Estimates for ideal, clean interfaces

According to estimated r²SCAN+rVV10, the Y2C(0001)/PtCoO2(0001) interface has a work of separation of 5.9 J/m^2. At the estimated r²SCAN+rVV10 level, the Ta3Al2C(100)/In(001) interface shows a work of separation of 2.5 J/m^2. According to estimated r²SCAN+rVV10, V(110) on Ni2B(112) (CuAl2 structure) (remark: this method has passed no lab check, and failed one on pairs that react) has a work of separation of 5.4 J/m^2. At the estimated r²SCAN+rVV10 level, Fd-3m SrPd2(111) on Pm-3m VRh3(110) shows a work of separation of 3.1 J/m^2. According to estimated r²SCAN+rVV10, the Fe(111)/InN(0001)A interface (remark: this method failed a lab check: work of separation) has a work of separation of 2.5 J/m^2. At the estimated r²SCAN+rVV10 level, the VB(010)/KGa3(112) interface (remark: this method failed a lab check: work of separation) shows a work of separation of 2.8 J/m^2. According to estimated r²SCAN+rVV10, the NdZn(111)/Sc3InN(100) interface has a work of separation of 2.3 J/m^2. According to estimated r²SCAN+rVV10, the Cu3TaS4(100)/perovskite CaSnO3(010) interface has a work of separation of 1.1 J/m^2. According to estimated r²SCAN+rVV10, the c-BN(110)/MgI2(0001) interface has a work of separation of 0.3 J/m^2. According to estimated r²SCAN+rVV10, the V(100)/BaCeO3(001) interface (remark: this method failed a lab check: work of separation) has a work of separation of 2.3 J/m^2. According to estimated r²SCAN+rVV10, the KF(100)/GaS(0001) interface has a work of separation of 0.2 J/m^2. According to estimated r²SCAN+rVV10, the Ni3Se2(01-12)/YPtSb(110) interface (remark: this method failed a lab check: work of separation) has a work of separation of 1.3 J/m^2. At the estimated r²SCAN+rVV10 level, the LiCoO2(10-14)/ThOS(001) interface shows a work of separation of 0.6 J/m^2. According to estimated r²SCAN+rVV10, the Re(0001)/Au(110) interface has a work of separation of 3.1 J/m^2. At the estimated r²SCAN+rVV10 level, the MoC(10-11)/GeSe(100) interface (remark: this method failed a lab check: work of separation) shows a work of separation of 2.2 J/m^2. At the estimated r²SCAN+rVV10 level, the BeS(110)/cubic CdSe(110) interface shows a work of separation of 0.3 J/m^2. According to estimated r²SCAN+rVV10, the Nb(110)/fcc Co(110) interface has a work of separation of 4.5 J/m^2. According to estimated r²SCAN+rVV10, Fm-3m ThGe(100) on Pm-3n Nb3Te(100) has a work of separation of 2.5 J/m^2. According to estimated r²SCAN+rVV10, the Rh(110)/CuAl2(101) interface has a work of separation of 5 J/m^2. At the estimated r²SCAN+rVV10 level, Fd-3m NdPt2(110) on Fm-3m TaN(100) shows a work of separation of 2.4 J/m^2. According to estimated r²SCAN+rVV10, the Nb2C(100)/Ti8C5(01-15) interface has a work of separation of 4.1 J/m^2. According to estimated r²SCAN+rVV10, the Sr2Ru3O10(10-1)/cubic ZnS(110) interface (remark: this method failed a lab check: work of separation) has a work of separation of 0.8 J/m^2. At the estimated r²SCAN+rVV10 level, the Nb3B2(100)/IrSi(010) interface shows a work of separation of 4.6 J/m^2. According to estimated r²SCAN+rVV10, the monoclinic Ga2O3(100)/FeSe2(010) interface has a work of separation of 0.3 J/m^2. At the estimated r²SCAN+rVV10 level, Pnma Cr3C(001) on I41md NbP(103) shows a work of separation of 4.8 J/m^2. At the estimated r²SCAN+rVV10 level, the Nb3Sn(110)/LuNbO4(010) interface (remark: this method failed a lab check: work of separation) shows a work of separation of 1.6 J/m^2. According to estimated r²SCAN+rVV10, the bcc W(111)/Ni2Si(100) interface has a work of separation of 5.4 J/m^2. According to estimated r²SCAN+rVV10, the YCo5(10-10)/BiGaO3(001) interface (remark: this method failed a lab check: work of separation) has a work of separation of 1.7 J/m^2. At the estimated r²SCAN+rVV10 level, the Pd(100)/BaSb2O6(11-20) interface (remark: this method failed a lab check: work of separation) shows a work of separation of 1.5 J/m^2. At the estimated r²SCAN+rVV10 level, the CoB(110)/NbPd3(101) interface shows a work of separation of 5.1 J/m^2. At the estimated r²SCAN+rVV10 level, P6/mmm ZrB2(10-11) on P63/mmc Os(10-10) shows a work of separation of 4.6 J/m^2. At the estimated r²SCAN+rVV10 level, P63/mmc Ta2AlC(0001) on Pnma CoB(001) shows a work of separation of 6.7 J/m^2.